Surrogate-model predictions for materials that may not exist (not simulated directly).

Within ML-r2SCAN, Au5RuIn4 in R3m is found to have a lowest Drude plasma frequency of 3.86 eV.

Within ML-r2SCAN+rVV10, Bi(0001) on N-ended Ta2N(11−21) (ε-Fe2N structure) (remark: this method failed a lab check) is found to have a wetting angle θ of 1 deg.